Machine-learning estimates, not calculations

Within ML-predicted r2SCAN+rVV10, a film of fcc copper(111) on zinc-blende zinc telluride (100) (remark: this method failed a lab check: work of separation) is found to have a work of separation of 1.2 J/m².
Within ML-predicted r2SCAN+rVV10, Im-3m Nb(110) on Fd-3m LaPt2(111) is found to have a work of separation of 3.2 J/m².
Pm-3m FeRh(100) on Ibam SiS2(110) was studied in ML-predicted r2SCAN+rVV10 (remark: this method failed a lab check: work of separation), where its work of separation equals 1.1 J/m².
a film of tetragonal PdHg(101) on hexagonal scandium diboride (10-11) was studied in ML-predicted r2SCAN+rVV10, where its work of separation equals 2.3 J/m².
a film of hexagonal magnesium(0001) on tetragonal AlInAs2(100) [zincblende (110)] was studied in ML-predicted r2SCAN+rVV10 (remark: this method failed a lab check: work of separation), where its work of separation equals 1 J/m².
Within ML-predicted r2SCAN+rVV10, a film of tantalum nitride (10-10) (P-6m2) on rhombohedral LaCuO2(11-20) (remark: this method failed a lab check: work of separation) is found to have a work of separation of 1.1 J/m².
Within ML-predicted r2SCAN+rVV10, a film of cubic manganese sulfide (100) on pyrochlore calcium pyrotantalate (100) is found to have a work of separation of 0.9 J/m².
Within ML-predicted r2SCAN+rVV10, Fm-3m Cu(110) on I41md TaAs(001) is found to have a work of separation of 3.9 J/m².
a film of cubic cobalt aluminide (110) on hexagonal magnesium(0001) was studied in ML-predicted r2SCAN+rVV10, where its work of separation equals 2.3 J/m².
Within ML-predicted r2SCAN+rVV10, Fm-3m ZrB12(100) on Fd-3m YPt2(110) is found to have a work of separation of 3.4 J/m².
a film of C15 LuIr2(110) on AuCu3-type TmIn3(110) was studied in ML-predicted r2SCAN+rVV10, where its work of separation equals 3.4 J/m².
Within ML-predicted r2SCAN+rVV10, a film of tetragonal ditantalum boride (101) on orthorhombic La3TaO7(001) (remark: this method failed a lab check: work of separation) is found to have a work of separation of 2.9 J/m².
a film of cubic ZrRu(100) on orthorhombic silver sulfate (011) was studied in ML-predicted r2SCAN+rVV10 (remark: this method failed a lab check: work of separation), where its work of separation equals 2.9 J/m².
a film of cubic iridium(110) on rhombohedral arsenic(0001) was studied in ML-predicted r2SCAN+rVV10, where its work of separation equals 2.3 J/m².
Ta(110) on Nb-ended NbB2(0001) (aluminium diboride structure) was studied in ML-predicted r2SCAN+rVV10 (remark: this method has passed no lab check, and failed one on pairs that react), where its work of separation equals 5.6 J/m².
dinickel silicide (101) (Co2Si structure) with a gold(111) overlayer was studied in ML-predicted r2SCAN+rVV10 (remark: this method has passed no lab check, and failed one on pairs that react), where its work of separation equals 2.7 J/m².
a film of rock-salt neodymium monotelluride (100) on cubic barium stannate (100) was studied in ML-predicted r2SCAN+rVV10 (remark: this method failed a lab check: work of separation), where its work of separation equals 2 J/m².
a film of orthorhombic bismuth vanadate (010) on rhombohedral ZnPdF6(01-12) was studied in ML-predicted r2SCAN+rVV10, where its work of separation equals 0.7 J/m².
Within ML-predicted r2SCAN+rVV10, a film of cubic cadmium telluride (111)A on cubic zirconia(111) is found to have a work of separation of 0.4 J/m².
a film of B2 HoMg(100) on cubic rubidium sulfide (110) was studied in ML-predicted r2SCAN+rVV10 (remark: this method failed a lab check: work of separation), where its work of separation equals 0.8 J/m².
Within ML-predicted r2SCAN+rVV10, Pnma SrZrO3(001) on R-3c TeO3(01-12) is found to have a work of separation of 2.8 J/m².
Within ML-predicted r2SCAN+rVV10, a film of orthorhombic molybdenum diphosphide (010) on rock-salt terbium monotelluride (100) is found to have a work of separation of 1.4 J/m².
magnesium carbonate (10−14) (calcite structure) with an aluminum(001) overlayer was studied in ML-predicted r2SCAN+rVV10 (remark: this method failed a lab check: a work of adhesion's change between two substrates), where its work of separation equals 0.3 J/m².
Within ML-predicted r2SCAN+rVV10, a film of β-Ta2N(10-10) on rhombohedral gallium fluoride (01-12) (remark: this method failed a lab check: work of separation) is found to have a work of separation of 2.2 J/m².
a film of bcc niobium(110) on rhombohedral lanthanum aluminate (01-12) was studied in ML-predicted r2SCAN+rVV10 (remark: this method failed a lab check: work of separation), where its work of separation equals 1.7 J/m².
Within ML-predicted r2SCAN+rVV10, a film of tetragonal yttrium tetraboride (001) on tetragonal zirconium dihydride (112) is found to have a work of separation of 3.7 J/m².
Within ML-predicted r2SCAN+rVV10, Im-3m Na(100) on C2/m SrBi2O4(100) (remark: this method failed a lab check: work of separation) is found to have a work of separation of 0.3 J/m².
a film of wolframite indium niobate (110) on β-TeO3(01-12) was studied in ML-predicted r2SCAN+rVV10, where its work of separation equals 1.6 J/m².
Within ML-predicted r2SCAN+rVV10, a film of WC-type molybdenum phosphide (10-11) on rutile ruthenium dioxide (100) is found to have a work of separation of 3.1 J/m².
Within ML-predicted r2SCAN+rVV10, R-3m TlSbTe2(0001) on I41/a BaAu2O4(110) is found to have a work of separation of 0.9 J/m².
Within ML-predicted r2SCAN+rVV10, a film of cubic lanthanum antimonide (100) on D022 NbGa3(001) is found to have a work of separation of 1.6 J/m².
Within ML-predicted r2SCAN+rVV10, Pm-3m VTc(111) on P4/nmm ZrSiSe(001) is found to have a work of separation of 2.1 J/m².